ML-r2SCAN gives LiAsUO6 (C2/m) an electronic permittivity by r2SCAN of 3.99. ML-HSE06, on the structure from r2SCAN+U gives AlO₃V (R3c) an electronic permittivity of 4.34. ML-HSE06 predicts that Bi2SnS4 (R-3m) has an electronic permittivity of 13.7. ML-HSE06+D3 gives Al₅O₁₂Sc₃ (Ia-3d) an electronic permittivity of 3.47. ML-r2SCAN predicts that Bi₆Se₁₇SnTeZn₈ (R-3m) has an electronic permittivity by r2SCAN of 12.5. ML-r2SCAN predicts that Cd(NO₃)₂·4H₂O (Fdd2) has an electronic permittivity of 2.41. ML-r2SCAN predicts that GeO₈Sr₆ (Pm) has an electronic permittivity by r2SCAN of 3.30. ML-r2SCAN gives orthorhombic AsCa₃N an electronic permittivity of 7.31.